Every entry in this file is a machine-learned estimate of what the listed functional would return, not a calculated or measured result. Some random noise has been added.

Entry for the Mg_W-Nb_W complex in 2H-tungsten diselenide: ML-predicted hybrid DFT (HSE06) E_bind (energy cost of separating the pair) for neutral defects = 0.91 eV.
ML-predicted hybrid DFT (HSE06) puts the association energy for neutral defects (positive if bound) for the complex formed by Li on the Ti site and F on the O site in anatase (TiO2) at 4.06 eV.
The Eb for neutral defects (isolated defects minus complex) for Pt_i–As_S in zinc-blende ZnS, according to ML-predicted hybrid DFT (HSE06), is 2.77 eV.
Question: For a pair of adjacent defects in 1L-MoTe2 comprising substitutional phosphorus on the Mo site and gold substituting for Te, what is the pair binding energy (energy of the isolated neutral defects minus that of the neutral pair) in ML-predicted hybrid DFT (HSE06)? Answer: 1.1 eV.
